ML estimates for known or invented materials (not first-principles results).

Crystal; Space group; Case; Theory; Remark; Result
CaIrO3; Cmcm; (112) surface; ML-RPBE; -; sulfur adsorption energy calculated with the RPBE functional -0.89 eV
CuHg₂InS₄; #31; hydrogen interstitial (Hᵢ); ML-HSE06; further charges may be stable; (+/0) defect level above the top of the valence band 0.72 eV
amorphous Si53Co24P23 oxide; -; -; ML-r²SCAN; a learned potential made the glass; low-frequency dielectric constant 5.15
TiAl₃(001) (I4/mmm) on a La₂Zr₂O₇(110) (Fd3̄m) substrate; -; -; ML-r2SCAN+rVV10 with HSE06 band edges; this method failed a lab check; ΦBn 1.57 eV
CaPo₄Sr₃; #65; -; ML-r2SCAN+rVV10; -; CBM effective mass 0.34 m0
GaO₁₂ScY₆; #166; -; ML-r2SCAN0; -; high-frequency dielectric constant ε∞ 3.45
In₂PtSr₂; #12; -; ML-r²SCAN; -; ωp 3.29 eV
Ca₂IrRh; #160; -; ML-r2SCAN+rVV10; -; K0 46.7 GPa
As₄InKLa₂S₁₄Sr₃; #2; -; ML-r2SCANh; -; formation energy -1.40 eV per atom
amorphous Ga₂O₃/ZnO-doped SnO₂ (15.6 mol% Ga₂O₃ and 3.5 mol% ZnO); -; -; ML-r2SCAN+rVV10; a learned potential made the glass; mass density (ρ) 6.30 g/cm³
Fr₂NbS₄SbSe; #62; -; ML-r2SCAN+rVV10; -; elastic shear modulus 6.7 GPa
FrSbTeO6; Imma; -; ML-r²SCAN; -; predicted band-gap energy 1.54 eV
I₄NbOTl; #5; -; ML-r2SCAN+rVV10; -; CBM effective mass 0.83 m0
BaGe₃O₉Sn; #188; -; ML-HSE06; -; predicted band-gap energy 4.87 eV
a-SiO₂-TiO₂-B₂O₃ (34.6 mol% TiO₂ and 11.7 mol% B₂O₃, balance SiO₂); -; -; ML-r²SCAN; a learned potential made the glass; low-frequency dielectric constant 6.49
Sc2Sb3Ga; P63/mmc; -; ML-PBEsol; -; predicted band-gap energy 0.00 eV
VSe₂/MoSe₂ monolayer contact; -; -; ML-r2SCAN+rVV10 with HSE06 band edges; this method failed a lab check; ΦBn 1.28 eV
Cu₂U₃; #127; -; ML-r2SCAN+rVV10; -; K0 98 GPa
CrLa₈O₂₄Sc₇; #2; -; ML-HSE06; -; predicted band-gap energy 4.94 eV
AgMg2InS4; I-42m; -; ML-r²SCAN; -; CBM effective mass 0.256 m0
ReN; P-6m2; -; ML-r²SCAN; without LO-TO splitting; highest-frequency Γ mode without LO–TO splitting 528 cm^-1
Co₁₀In₄Mn₅Pd₅Sb₆; #122; -; ML-r²SCAN; -; K0 127 GPa
RbLaO₂(101̄4) (R3̄m)/ZnAl₂O₄(110) (Fd3̄m) interface; -; -; ML-r2SCAN+rVV10; this method failed a lab check; work of separation (WoS) 1.18 J/m2
carborundum; #160; substitutional arsenic impurity at the silicon site (AsSi); ML-r2SCAN with HSE06 band edges; further charges may be stable; (+/0) defect level above the top of the valence band 2.75 eV